Output of a DFT surrogate for known or invented materials (not first-principles results).

formula; space group; method; result
Li4PdGe2; R-3m, no. 166; ML-r²SCAN, quasi-harmonic to first order; r²SCAN orientation-averaged coefficient of linear thermal expansion at room temperature 27.6 10⁻⁶/K
Zn2Si3O8; P4332, no. 212; ML-r²SCAN, quasi-harmonic to first order; r²SCAN orientation-averaged coefficient of linear thermal expansion at room temperature 4.3 10⁻⁶/K
CeYPaO6; Imm2, no. 44; ML-r²SCAN, quasi-harmonic to first order; r²SCAN orientation-averaged coefficient of linear thermal expansion at room temperature 9.6 10⁻⁶/K
ordered U2Ga0.5Al0.5C; P-6m2, no. 187; ML-r²SCAN, quasi-harmonic to first order; r²SCAN orientation-averaged coefficient of linear thermal expansion at room temperature 8.6 10⁻⁶/K
ZrGeTeSe3; Cmc21, no. 36; ML-DFT (r2SCAN); average linear thermal expansion coefficient at room temperature 12.7 10⁻⁶/K
Pr5N6; P-42m, no. 111; ML-r²SCAN, quasi-harmonic to first order; r²SCAN orientation-averaged coefficient of linear thermal expansion at room temperature 10.5 10⁻⁶/K
BaAgTe2; C2/c; ML-r²SCAN+rVV10, quasi-harmonic to first order; r²SCAN orientation-averaged coefficient of linear thermal expansion at room temperature 19.0 10⁻⁶/K
Ta3Au; Pm-3n, no. 223; ML-r²SCAN, quasi-harmonic to first order; r²SCAN orientation-averaged coefficient of linear thermal expansion at room temperature 6.8 10⁻⁶/K
Ag3Zn2; I4/mmm; ML-r²SCAN, quasi-harmonic to first order; r²SCAN orientation-averaged coefficient of linear thermal expansion at room temperature 21.7 10⁻⁶/K
CuTiAs; Pnma, no. 62; ML-r²SCAN, quasi-harmonic to first order; r²SCAN orientation-averaged coefficient of linear thermal expansion at room temperature 13.0 10⁻⁶/K
Y4Hf2SiGe4; P-3; ML-DFT (r2SCAN); average linear thermal expansion coefficient at room temperature 9.8 10⁻⁶/K
AgInSe2; I-42d, no. 122; ML-DFT (r2SCAN); average linear thermal expansion coefficient at room temperature 4.7 10⁻⁶/K
Y2ZnGa5; I4mm, no. 107; ML-r²SCAN, quasi-harmonic to first order; r²SCAN orientation-averaged coefficient of linear thermal expansion at room temperature 16.6 10⁻⁶/K
HfMg7N8; Fm-3m, no. 225; ML-DFT (r2SCAN); average linear thermal expansion coefficient at room temperature 10.5 10⁻⁶/K
MnSb2O6Se; C2, no. 5; ML-DFT (r2SCAN); average linear thermal expansion coefficient at room temperature 11.6 10⁻⁶/K
NiPt3; Pm-3m, no. 221; ML-DFT (r2SCAN); average linear thermal expansion coefficient at room temperature 10.6 10⁻⁶/K